Output of a DFT surrogate for materials that may not exist (not first-principles results).

(Yb,Zr)O_x-inserted amorphous SiO2/HfO2 (inserted cations: 75% Yb, 25% Zr) was studied in ML-r²SCAN (remark: a learned potential made the glass; this method failed a lab check; the HfO2 is largely crystalline), where its ΔVt equals -0.199 V.